Learned estimates of DFT results for possibly hypothetical materials (not first-principles results):

[ML-r2SCAN+rVV10] Ce(001) on SnO2(100) (rutile structure) (remark: this method failed a lab check): work of separation = 4.10 J/m²
[ML-DFT (r2SCAN)] MoSO6 (C2/c, #15): electronic permittivity = 3.96
[ML-DFT (r2SCAN)] WLa on amorphous Al2O3 with 7 O/nm² between them (remark: a learned potential made the glass): unrelaxed work of separation = 2.34 J/m²
[ML-r2SCAN+rVV10] germanium-selenium-sulfur glass (31 at.% Ge, 20 at.% Se and 49 at.% S) (remark: a learned potential made the glass): Young's modulus = 14.1 GPa
[ML-DFT (r2SCAN)] Cs2ScF5 (Pnma): formation energy = -3.70 eV/atom
[ML-hybrid DFT (HSE06)] Hf6Te2SeS9 (P-3m1, #164): predicted band gap = 0.80 eV
[ML-r2SCAN with hybrid band edges] GaN covered by Ba0.7Ta0.3O1.45 (remark: a learned potential made the glass; this method failed a lab check): electron barrier = 1.55 eV
[an ML model of the study of a defect (r2SCAN, against HSE06's band edges)] silicon carbide (SiC) (P63mc, #186), point defect P_Si (remark: further charges may be stable): defect's formation energy in mid-gap, under the growth that favours it = 0.05 eV
[ML-r2SCAN, without spin-orbit coupling, over all directions] CuBa2GaS4 (I-4): electron effective mass = 0.47 m_e
[ML-DFT (r2SCAN)] Tl2Cd2PoO6 (C2/m, #12): electron effective mass = 0.53 m_e
[ML-r2SCAN+rVV10 with HSE06 band edges] P63/mmc Zr(10-11) on F-43m TiPtSn(110) (remark: this method failed a lab check): electron barrier = 0.68 eV
[ML-DFT (r2SCAN)] V15Rh (Pm-3m, #221): bulk modulus = 188 GPa
[ML-DFT (r2SCAN)] SrAs2O6 (001) surface (C2/c, #15): ionization potential = 7.04 eV
[ML-DD-RSH-CAM] Ge2TeSe (R3m), interstitial H (remark: further charges may be stable): transition level above valence band (0/-1) = 0.00 eV
[ML-r2SCAN+rVV10 with HSE06 band edges] Ga2O3 (010) (β-gallia type)/Ta (110) interface: electron barrier = 0.47 eV
[ML-DD-RSH-CAM] Li2CdSnS4 (Pmn21), Mo on S's site (remark: further charges may be stable): transition level above valence band (0/-1) = 3.32 eV
[an ML model of an optimally tuned hybrid with spin-orbit coupling] TmAcSc2O6 (Pmc21, #26) (remark: 4f levels left out): predicted band gap = 6.83 eV
[ML-DFT (r2SCAN)] Hf3CO4 (0001) surface (R-3m, #166): surface energy = 0.71 J/m2
[ML-r2SCAN+rVV10] LaB glass (density 2.215 g/cm³) (remark: a learned potential made the glass): Young's modulus = 55 GPa
[ML-DFT (r2SCAN)] Be3Ru2O7 (I4/mmm, #139), neutral point defect V_Be, under beryllium-rich conditions: formation energy = 4.91 eV
[an ML model of the study of adsorption in HSE06+D4 (starting from r2SCAN+rVV10's structures)] BaSr2Zn6 (10-12) surface (P6/mmm, #191): adsorption energy of C by HSE06+D4 = 3.28 eV
[ML-DFT (r2SCAN)] crystalline CrZrN2 gate electrode on Al2O3 (remark: a learned potential made the glass; this method failed a lab check): effective work function = 3.36 eV
[ML-r2SCAN, without spin-orbit coupling, over all directions] Cd2ZnTeSe2 (P3m1): electron effective mass = 0.105 m_e
[ML-DFT (r2SCAN)] MgCO3·5H2O (11-1) surface (P-1, #2), from the bulk band edges: ionization potential = 6.59 eV
[ML-DFT (r2SCAN)] MoY2Mg2AlB12 (131) surface (Pmc21, #26): surface energy = 2.13 J/m2
[ML-r2SCAN+rVV10] W13.5Ba8.9La7.3Si3.3O67 glass (remark: a learned potential made the glass): formation energy = -2.95 eV/atom
[ML-DFT (r2SCAN)] crystalline HfAlN2 on amorphous HfSiO4 with 2 O/nm² between them (remark: a learned potential made the glass): unrelaxed work of separation = 2.98 J/m²
[ML-DFT (r2SCAN)] Mo5B2P (101) surface (I4/mcm, #140): work function = 4.31 eV
[ML-DFT (r2SCAN)] crystalline Nb3VN4 gate electrode on Al2O3, interfacial oxygen 2 nm⁻² (remark: a learned potential made the glass): unrelaxed work of separation = 2.64 J/m²
[ML-HSE06 + SOC] InxGa1−xAs (x = 0.6875)/Hg0.125Zn0.875Se0.3125Te0.6875 heterostructure, coherently strained to (001)-oriented Hg0.0625Cd0.9375S (remark: this method failed a lab check): hole barrier from the first layer into the second = 0.06 eV
[ML-HSE06 + SOC] In0.25Al0.1875Ga0.5625As/CdxMg1−xSe (x = 0.4375) heterostructure, coherently strained to (110)-oriented InAs (remark: this method failed a lab check): electron barrier from the first layer into the second = 0.60 eV
[ML-r2SCAN+rVV10] Na3LiInBr9 (P1, #1): formation energy = -1.23 eV/atom